These calculated values have been blurred a little, so none is exact

Crystal, Space group, Case, Method, Result
diamond cubic Si, Fd-3m, P on Si's site next to S on Si's site, approximate DFT-HSE06, ε(0/+) − Ev 1.06 eV
4H-SiC, -, oxygen substituting for carbon next to a vacant carbon site (O_C–Va_C), approximate DFT-HSE06, ε(0/+) − Ev 1.71 eV
monoclinic HfO₂, P2₁/c, vacant oxygen site next to a vacant oxygen site (Va_O–Va_O), approximate DFT-HSE06, ε(-/0) − Ev 5.05 eV